Properties predicted by machine learning for materials that may not exist (not simulated directly):

Crystal & Space group & Case & Functional & Remark & Result \\
\hline
a-SiO$_2$/PO_x/a-HfO$_2$ (10.9×10¹⁴ P atoms/cm² in the interlayer) & - & - & ML-DFT-r2SCAN & a learned potential made the glass; this method failed a lab check; the HfO2 is largely crystalline & ΔV$_T$ -0.478 V \\
orthorhombic Mg$_2$PdO$_4$ & No. 55 & (1 1 0) slab & ML-DFT-r2SCAN & - & VBM depth below vacuum 4.83 eV \\
NiSi$_2$(111)–monolayer InSe interface & - & - & ML-r2SCAN+rVV10 with HSE06 band edges & this method failed a lab check & electron Schottky barrier 0.48 eV \\
rhombohedral TbYSe$_4$ & No. 146 & - & ML-DFT-r2SCAN & - & electronic part of the relative permittivity (ε$_{el}$) 9.3 \\
Mg2OS & R3m & - & ML-DFT-r2SCAN & - & isotopically pure average lattice thermal conductivity at 300 K (r2SCAN, BTE) 20.7 W/mK \\
orthorhombic RuP$_2$(001)/cubic MgSe(100) interface & - & - & ML-r2SCAN+rVV10 & this method failed a lab check & W$_{sep}$ 0.95 J m⁻² \\
hexagonal KPBaO$_4$ & No. 176 & - & ML-DFT-r2SCAN & - & effective hole mass 7.2 m_e \\
orthorhombic KBaVO$_4$ & No. 62 & (2 1 0) slab & ML-r2SCAN+rVV10 & - & surface energy 0.68 J m⁻² \\
Cr on InAlAs2(001) & - & - & ML-DFT-r2SCAN & - & energy per unit interface area 1.58 J m⁻² \\
monoclinic Ag$_2$PtRh & No. 11 & - & ML-DFT-r2SCAN & - & incompressibility 167 GPa \\
Td-WTe$_2$–monolayer HfSe$_2$ interface & - & - & ML-r2SCAN+rVV10 & - & work of separation without relaxation 0.25 J m⁻² \\
cubic ordered Zn$_{0.75}$Hg$_{0.25}$S & No. 215 & Zn monovacancy ($\mathrm{V_{Zn}}$), at the chemical potential limit most favorable to the defect & ML-r2SCAN with HSE06 band edges & further charges may be stable & defect formation energy with E$_F$ halfway between the VBM and CBM 1.49 eV \\
tetragonal Ba$_4$In$_3$NiPd$_3$ & No. 87 & - & ML-r2SCAN+rVV10 & - & shear modulus 13.5 GPa \\
monoclinic ordered Ta$_2$Zn$_{0.5}$Cd$_{4.5}$O$_{10}$ & No. 14 & (0 1 0) slab & an ML model of the study of adsorption in HSE06+D4 (starting from r2SCAN's structures) & - & E$_{ads}$ of OH (HSE06+D4) 1.38 eV \\
As–Se–S glass (21 at.% As, 66 at.% Se and 13 at.% S) & - & - & an ML model of a learned potential & - & density 3.91 g/cm3 \\
monoclinic Ca$_2$(CN$_2$)I$_2$ & No. 12 & - & ML-r2SCANh & - & electronic part of the relative permittivity (ε$_{el}$) 3.52 \\